Br6PbSn2 (R-3m, rhombohedral)
functional: ML-r²SCAN+rVV10
hole density of states mass: 4.3 m_e